| crystal | symmetry | method | longitudinal sound velocity [km/s] |
|---|---|---|---|
| SrSn8 | #139 | ML-r2SCAN | 3.02 |
| NbRuIrCu | #6 | ML-r2SCAN | 5.52 |
| Ta4WMo5 | P4/mmm | ML-r2SCAN | 5.23 |
| Ni2RuInB | #123 | ML-r2SCAN | 5.94 |
| VCoAs3Ir6 | #115 | ML-r2SCAN | 4.91 |
| LuSi12 | #225 | ML-r2SCAN | 7.40 |
| K3TaO4 | C2/m | ML-r2SCAN | 3.75 |
| Rh2IrCu | #123 | ML-r2SCAN | 5.55 |
| Ta5Nb4Co | P4/mmm | ML-r2SCAN | 4.49 |
| Mg8Sn3Si | #221 | ML-r2SCAN | 5.59 |
| Tl2HgF4 | #178 | ML-r²SCAN+U | 2.30 |
| Li2AgIn | #216 | ML-r2SCAN | 3.74 |